Neural-network predictions for materials that may not exist (not simulated directly).

With ML-HSE06 + SOC, we obtain for the interface of AlGaAs (Al fraction 0.375) with MgSSe (Se fraction 0.125) on a (110) In₀.₃₁₂₅Al₀.₂₅Ga₀.₄₃₇₅As substrate (remark: this method failed a lab check) an electron barrier from the first layer into the second of 0.34 eV.
With ML-HSE06 + SOC, we obtain for the interface of InGaP (In fraction 0.5) with In₀.₅Al₀.₃₁₂₅Ga₀.₁₈₇₅P on a (001) InP substrate (remark: this method failed a lab check) an electron barrier from the first layer into the second of 0.21 eV.
With ML-HSE06 + SOC, we obtain for the interface of In₀.₁₈₇₅Al₀.₅₆₂₅Ga₀.₂₅As with In₀.₇₅Al₀.₂₅As₀.₃₁₂₅P₀.₆₈₇₅ on a (001) InP substrate (remark: this method failed a lab check) an electron barrier from the first layer into the second of -0.19 eV.
Calculations on Al0.375Ga0.625As0.25Sb0.75/In0.125Al0.875P on InAs(001) with ML-HSE06 + SOC (remark: this method failed a lab check) yield an electron barrier from the first layer into the second of -0.49 eV.
With ML-HSE06 + SOC, we obtain for the interface of InGaAs (In fraction 0.5625) with InAsP (P fraction 0.9375) on a (001) InP substrate (remark: this method failed a lab check) an electron barrier from the first layer into the second of 0.30 eV.
Calculations on In0.375Ga0.625As0.125Sb0.875/AlP0.4375Sb0.5625 on InP(110) with ML-HSE06 + SOC (remark: this method failed a lab check) yield an electron barrier from the first layer into the second of 0.24 eV.
With ML-HSE06 + SOC, we obtain for the interface of Ge with SiGe (Ge fraction 0.34375) on a (001) Si₀.₉₃₇₅Sn₀.₀₆₂₅ substrate (remark: this method failed a lab check) an electron barrier from the first layer into the second of -0.31 eV.
Calculations on Si0.1875Ge0.6875Sn0.125/Si0.96875Sn0.03125 on Ge(110) with ML-HSE06 + SOC (remark: this method failed a lab check) yield an electron barrier from the first layer into the second of -0.31 eV.
With ML-HSE06 + SOC, we obtain for the interface of InGaAs (In fraction 0.4375) with AlP on a (110) GaSb substrate (remark: this method failed a lab check) an electron barrier from the first layer into the second of 0.53 eV.
Calculations on the interface of HgZnTe (Hg fraction 0.5) with AlSb on a (001) In₀.₇₅Al₀.₂₅As substrate with ML-HSE06 + SOC (remark: this method failed a lab check) yield an electron barrier from the first layer into the second of 0.53 eV.
Calculations on the interface of InGaP (In fraction 0.5) with AlAs on a (110) GaAs substrate with ML-HSE06 + SOC (remark: this method failed a lab check) yield an electron barrier from the first layer into the second of -0.06 eV.
With ML-HSE06 + SOC, we obtain for the interface of InGaAs (In fraction 0.3125) with Al₀.₅Ga₀.₅As₀.₇₅P₀.₂₅ on a (110) GaAs substrate (remark: this method failed a lab check) an electron barrier from the first layer into the second of 0.52 eV.
With ML-HSE06 + SOC, we obtain for the interface of GaAsP (P fraction 0.0625) with AlGaAs (Al fraction 0.9375) on a (001) Si₀.₇₅Ge₀.₂₅ substrate (remark: this method failed a lab check) an electron barrier from the first layer into the second of -0.13 eV.
With ML-HSE06 + SOC, we obtain for the interface of InGaAs (In fraction 0.5) with InAlAs (In fraction 0.375) on a (001) In₀.₃₁₂₅Ga₀.₆₈₇₅P substrate (remark: this method failed a lab check) an electron barrier from the first layer into the second of 0.44 eV.
With ML-HSE06 + SOC, we obtain for the interface of Al₀.₉₃₇₅Ga₀.₀₆₂₅As₀.₆₂₅P₀.₃₇₅ with AlAsP (P fraction 0.625) on a (001) GaAs substrate (remark: this method failed a lab check) an electron barrier from the first layer into the second of -0.15 eV.
With ML-HSE06 + SOC, we obtain for the interface of ZnSeTe (Te fraction 0.3125) with InAlAs (In fraction 0.5625) on a (001) GaAs substrate (remark: this method failed a lab check) an electron barrier from the first layer into the second of -0.19 eV.
With ML-HSE06 + SOC, we obtain for the interface of HgCdSe (Hg fraction 0.1875) with InGaSb (In fraction 0.375) on a (001) InAs substrate (remark: this method failed a lab check) an electron barrier from the first layer into the second of 0.69 eV.
With ML-HSE06 + SOC, we obtain for the interface of ZnCdSe (Zn fraction 0.0625) with AlP on a (110) GaSb substrate (remark: this method failed a lab check) an electron barrier from the first layer into the second of 0.29 eV.
Calculations on the interface of In₀.₉₃₇₅Ga₀.₀₆₂₅As₀.₉₃₇₅Sb₀.₀₆₂₅ with AlAsSb (Sb fraction 0.5) on a (110) Ge substrate with ML-HSE06 + SOC (remark: this method failed a lab check) yield an electron barrier from the first layer into the second of 0.55 eV.
With ML-HSE06 + SOC, we obtain for the interface of Al₀.₂₅Ga₀.₇₅As₀.₇₅P₀.₂₅ with AlGaAs (Al fraction 0.8125) on a (001) GaAs substrate (remark: this method failed a lab check) an electron barrier from the first layer into the second of -0.10 eV.
Calculations on the interface of ZnMgTe (Zn fraction 0.1875) with Zn₀.₁₈₇₅Mg₀.₈₁₂₅Se₀.₂₅Te₀.₇₅ on a (110) CdTe substrate with ML-HSE06 + SOC (remark: this method failed a lab check) yield an electron barrier from the first layer into the second of -0.34 eV.
With ML-HSE06 + SOC, we obtain for the interface of AlAs₀.₀₆₂₅P₀.₀₆₂₅Sb₀.₈₇₅ with In₀.₂₅Al₀.₇₅As₀.₃₁₂₅Sb₀.₆₈₇₅ on a (001) GaSb substrate (remark: this method failed a lab check) an electron barrier from the first layer into the second of -0.02 eV.
Calculations on the interface of InAsP (P fraction 0.25) with InP on a (001) GaSb substrate with ML-HSE06 + SOC (remark: this method failed a lab check) yield an electron barrier from the first layer into the second of 0.35 eV.
With ML-HSE06 + SOC, we obtain for GaAs0.875Sb0.125/In0.125Al0.375Ga0.5As0.75Sb0.25 on GaAs(001) (remark: this method failed a lab check) an electron barrier from the first layer into the second of 0.30 eV.